Estimates for ideal, clean interfaces

Pm-3m ScAl3(110) on P-62m SrP(10-10) by ML-r²SCAN+rVV10 (remark: this method failed a lab check: work of separation) => work of separation (WoS) 1.61 J m-2
film of D03-ordered Fe3Al(110) on hexagonal LaCu2(10-11) by ML-r²SCAN+rVV10 => work of separation (WoS) 2.58 J m-2
film of cubic LuRh2(100) on orthorhombic perovskite CaMnO3(010) by ML-r²SCAN+rVV10 (remark: this method failed a lab check: work of separation) => work of separation (WoS) 3.85 J m-2
film of A15 W(100) on cubic TbHg(100) by ML-r²SCAN+rVV10 => work of separation (WoS) 4.09 J m-2
film of hexagonal Pt2Ge(11-21) on antifluorite K2Te(111) by ML-r²SCAN+rVV10 (remark: this method failed a lab check: work of separation) => work of separation (WoS) 0.6 J m-2
film of orthorhombic HfSi(210) on TiAl3-type NbGa3(112) by ML-r²SCAN+rVV10 => work of separation (WoS) 2.81 J m-2
I4/mmm ZrAl3(001) on Cmcm NiB(111) by ML-r²SCAN+rVV10 => work of separation (WoS) 3.05 J m-2
P63/m Nb3Te4(10-10) on I41/amd TiO2(101) by ML-r²SCAN+rVV10 (remark: this method failed a lab check: work of separation) => work of separation (WoS) 1.25 J m-2
film of TaN(10-11) (P-6m2) on cubic RuAl(111) by ML-r²SCAN+rVV10 => work of separation (WoS) 4.8 J m-2
film of hexagonal LaGa2(0001) on hexagonal MoC(11-20) by ML-r²SCAN+rVV10 => work of separation (WoS) 2.77 J m-2
film of body-centered cubic Ta(100) on monoclinic MoO2(100) by ML-r²SCAN+rVV10 => work of separation (WoS) 3.2 J m-2
Ag(001) in contact with IrO2(110) by ML-r²SCAN+rVV10 (remark: this method has passed no lab check, and failed one on pairs that react) => interfacial cleavage energy 1.82 J m-2
film of body-centered cubic Mo(100) on rhombohedral RbTbSe2(10-14) by ML-r²SCAN+rVV10 (remark: this method failed a lab check: work of separation) => work of separation (WoS) 1.52 J m-2
film of fcc Cu(110) on cubic SrTl(100) by ML-r²SCAN+rVV10 => work of separation (WoS) 2.13 J m-2
film of orthorhombic CrB(111) on cubic GeTe(100) by ML-r²SCAN+rVV10 (remark: this method failed a lab check: work of separation) => work of separation (WoS) 1.71 J m-2
Pm-3m PrCd(100) on Fm-3m HoTe(100) by ML-r²SCAN+rVV10 => work of separation (WoS) 1.3 J m-2